Provenance: each value below was estimated by a machine-learned model emulating the named method, and none was calculated or measured. Some random noise has been added.

For the interfacial dopant segregation energy for Fe at an interstitial site at the boundary between SiGe(110) and a film of Cr3Si (A15) (remark: an idealized interface), the ML-r2SCAN value is -3.1 eV.
ML-HSE06 | the complex formed by Mg replacing Ge and the vanadium interstitial in zinc blende SiGe (#216, ordered alloy) | binding energy (positive if they attract) (between neutral defects) | 2.0 eV
For a complex of a Pt interstitial and a vanadium interstitial in 2H-tungsten diselenide, the binding energy (positive if they attract) (between neutral defects) expected from ML-HSE06 is 0.8 eV.
Next is the V_La–Zn_La complex in rhombohedral LaAlO3, where ML-HSE06 puts the pair binding energy (neutral defects, isolated defects minus complex) at about -0.7 eV.
Within ML-r2SCAN, the segregation energy (dopant energy at the best interface site minus that inside the semiconductor) for interstitial Al at the plane of contact between Zr5Ge3 and Si(111) (remark: an idealized interface) comes to -2.9 eV.
Entry for the Zn(0001)/MoSi2(110) stack with 5.7 Cr atoms per square nanometre between the layers (remark: this method has passed no lab check, and failed one on pairs that react): ML-r²SCAN+rVV10 relaxed work of separation (impurity left on the energetically preferred surface) = 3.11 J/m².
Applied to the complex formed when one vanadium atom in an interstitial position joins a monovacancy with one Al substituted in its first shell in diamond cubic Si (No. 227), ML-HSE06 gives the neutral-interstitial binding energy as 2.61 eV.
The predicted interfacial work of separation for the W(110)/SrO-ended SrTiO3(001) interface after the addition of B impurities at 1.2e15 cm⁻² (remark: not checked against measurements), using ML-r2SCAN, is about 1.4 J/m².
The ML-r²SCAN+rVV10 number for the work of separation (relaxed, with the impurity staying on whichever surface gives the lower energy) of an overlayer of Au(111) on VB(101) with 1.2e15 P atoms per square centimetre at the buried interface (remark: this method has passed no lab check, and failed one on pairs that react) is about 0.87 J/m².
The ML-r²SCAN+rVV10 value of the relaxed film-substrate work of separation for the Ni(111)/WO3(010) stack with N at 7.2 atoms per nm² between the layers (remark: this method failed a lab check: a work of adhesion's change between two substrates) is about 0.8 J/m².
When a film of Ta(110) on MoN(10-10) with 7.8e14 atoms/cm² of C at the interface (remark: not checked against measurements) is treated with ML-r2SCAN, the relaxed film-substrate work of separation is about 1.8 J/m².
Density functional theory with ML-HSE06 puts the pair binding energy for neutral defects (energy released on pairing) for a defect pair of the Zn interstitial and a substitutional Sc impurity at the Si site (Zn_i–Sc_Si) in 3C-silicon carbide at 2.4 eV.
ML-HSE06 predicts the association energy for neutral defects (positive means attraction) for Na_La–Al_i in A-lanthanum oxide to be about 6.8 eV.
